Estimates only: a machine-learned model predicted what each named method would give, and no value below is a calculation or measurement. Some random noise has been added.

Here the neutral-pair binding energy for the nearest-neighbour configuration of one O atom in an interstitial position and Bi at a site normally held by O in GeO2 (P3121) is given by ML-HSE06 as 2.70 eV.
When an interstitial Al atom in the first coordination shell of substitutional Re on the Ga site in GaN (P63mc) is treated with ML-HSE06, the binding energy (energy released when two neutral defects form a neutral pair) is about 0.3 eV.
Q: What is the ML-HSE06 pairwise binding energy for substitutional Li and an interstitial N atom side by side in diamond (remark: all defects neutral)? A: about 7.50 eV.
Going by ML-HSE06, the defect binding energy (pair and separate parts all uncharged, positive means bound) for the nearest-neighbour pair of Mo occupying one Zr site and a vacancy left by a missing O atom in zircon, ZrSiO4 should be 3.4 eV.
Next is the 1NN complex of a vacancy left by a missing Ge atom with the Ga-on-Ge substitution in GeO2 (P3121), where ML-HSE06 puts the neutral-pair binding energy (positive when the pair is more stable than its separate neutral parts) at 2.79 eV.
For a complex of a single Ca atom replacing Ga and the Zr_Ga substitutional defect at nearest-neighbour separation in GaP, the binding energy (drop in energy from two distant neutral defects to one neutral pair) expected from ML-HSE06 is 2.1 eV.
At the ML-HSE06 level, the neutral-pair binding energy (positive when the pair is more stable than its separate neutral parts) for WS2 (P63/mmc) with the Fe-on-W substitution sitting right next to an empty S lattice site is 1.45 eV.
Our ML-HSE06 estimate of the neutral-pair binding energy (positive when the pair is more stable than its separate neutral parts) for the first-neighbour pair formed by a single O vacancy and a single Au interstitial in monoclinic HfO2 is 5.8 eV.
Density functional theory with ML-HSE06 puts the defect-pair binding energy for the nearest-neighbour pair of a single Mn interstitial and the Li-on-Sn substitution in litharge-type SnO (remark: all defects neutral) at 0.3 eV.
The entry for the Cu_i defect immediately neighbouring Sn substituting for Ce in CeO2 (Fm-3m) records the ML-HSE06 pair binding strength (energy by which the neutral pair lies below its separate neutral constituents) as 1.0 eV.
For one Cu atom in place of a host Zn atom next to a single S vacancy in zinc-blende ZnS (remark: all defects neutral), the defect-defect binding energy at the ML-HSE06 level of theory is about 3.6 eV.
The ML-HSE06 number for the binding energy (separated minus paired, all defects neutral) of the nearest-neighbour pair of Cu occupying one W site and a single Bi atom replacing S in bulk 2H-WS2 is 1.42 eV.
In this work, the neutral-pair binding energy for one Cl atom in an interstitial position next to substitutional Te in C at the ML-HSE06 level is 3.63 eV.
